Calculated results with some random noise added

{"formula": "periclase (MgO)", "case": "Al-vacancy pair (Al_{Mg}–V_{Mg})", "xc": "approximate HSE06", "pair binding energy (neutral pair from neutral constituents, > 0 is attractive) [eV]": 6.39}